Estimates, from a fitted model

compound | ML-estimated longitudinal speed of sound [km/s]
rhombohedral In4CaSb4O (R3m) = 3.47
tetragonal AlNiTe2 (I-42d) = 3.61
FeP2W2 = 5.7
MnCl (P63mc) = 3.80
Pt0.5Nb0.5 = 5.2
IrBe2Ti = 5.9
Al1.5Fe0.5O3 = 9.5
Nd2P2Br2O7 = 4.87
Co2TiMgSb2 = 5.2
NbC2 = 9.3
CdEu2AsSb = 3.44
orthorhombic NiCaC2 (Amm2) = 6.7
Mg2Nd4Si5O18 = 6.4
monoclinic MnH10C4S2 (C2/c) = 3.93
ZrLi3Te2Cl15 = 2.88
Bi2Sr3 = 3.07
Cu2V = 5.4
Ba0.42Sn3.49Ni4Sb8.51 = 4.21
Fe3Ge2 = 5.1
Zn2GeTe4 = 3.21
V0.95Hf0.05Si2 = 8.5
GaNa3N2 = 5.7